Formula; Symmetry; Functional; Result
cubic Al16SiP15; I-43m; ML-r2SCAN, quasi-harmonic to first order; α_V/3 at 300 K (r2SCAN) 3.8 ppm/K
orthorhombic Y3Fe4Ge4; Immm; ML-r2SCAN, quasi-harmonic to first order; α_V/3 at 300 K (r2SCAN) 11.4 ppm/K
hexagonal VTe; P63/mmc; ML-DFT-r2SCAN; average linear thermal expansivity at T = 300 K 11.6 ppm/K
Ga15Si2Ir3; Pmma; ML-DFT-r2SCAN; average linear thermal expansivity at T = 300 K 12.2 ppm/K
orthorhombic Ba2Pb2Ti3O10; Fmm2; ML-DFT-r2SCAN; average linear thermal expansivity at T = 300 K 10.2 ppm/K
rhombohedral BaY2O4; R3m; ML-r2SCAN, quasi-harmonic to first order; α_V/3 at 300 K (r2SCAN) 8.5 ppm/K
monoclinic TiV7N12; Pm; ML-r2SCAN, quasi-harmonic to first order; α_V/3 at 300 K (r2SCAN) 7.3 ppm/K
rhombohedral Bi4Se3; R-3m; ML-r2SCAN+rVV10, quasi-harmonic to first order; α_V/3 at 300 K (r2SCAN) 14.5 ppm/K
Y2Ag3AuAl4; P-4m2; ML-r2SCAN+rVV10, quasi-harmonic to first order; α_V/3 at 300 K (r2SCAN) 12.7 ppm/K
Pb3Bi2Te6; P3112; ML-DFT-r2SCAN; average linear thermal expansivity at T = 300 K 18.2 ppm/K
Cr3Fe2Si3Ni3B8; Pnma; ML-r2SCAN, quasi-harmonic to first order; α_V/3 at 300 K (r2SCAN) 7.7 ppm/K
Cu3HgCd2; I41/amd; ML-r2SCAN, quasi-harmonic to first order; α_V/3 at 300 K (r2SCAN) 22.3 ppm/K
monoclinic KNiO2; C2/m; ML-r2SCAN, quasi-harmonic to first order; α_V/3 at 300 K (r2SCAN) 17.7 ppm/K
orthorhombic Gd3YO6; Cmc21; ML-DFT-r2SCAN; average linear thermal expansivity at T = 300 K 8.9 ppm/K
tetragonal LiAlSe2; I-42d; ML-DFT-r2SCAN; average linear thermal expansivity at T = 300 K 10.1 ppm/K
TiN; Fm-3m; ML-r2SCAN, quasi-harmonic to first order; α_V/3 at 300 K (r2SCAN) 6.9 ppm/K
TiTc2Te; Fm-3m; ML-DFT-r2SCAN; average linear thermal expansivity at T = 300 K 7.9 ppm/K
monoclinic Sr5VO6; C2/m; ML-r2SCAN+U; average linear thermal expansivity at T = 300 K 12.7 ppm/K
monoclinic Ta5Mo2O5; P21; ML-DFT-r2SCAN; average linear thermal expansivity at T = 300 K 5.3 ppm/K
ZrNbC2; R3m; ML-r2SCAN, quasi-harmonic to first order; α_V/3 at 300 K (r2SCAN) 6.0 ppm/K
cubic LiVRuSi; F-43m; ML-r2SCAN, quasi-harmonic to first order; α_V/3 at 300 K (r2SCAN) 7.6 ppm/K
tetragonal Ti3Te4; I4/mmm; ML-r2SCAN, quasi-harmonic to first order; α_V/3 at 300 K (r2SCAN) 14.4 ppm/K
monoclinic Y2Sc4Si6O21; C2/m; ML-r2SCAN, quasi-harmonic to first order; α_V/3 at 300 K (r2SCAN) 2.6 ppm/K
tetragonal Ti2Ge; I4/mcm; ML-r2SCAN+rVV10, quasi-harmonic to first order; α_V/3 at 300 K (r2SCAN) 8.5 ppm/K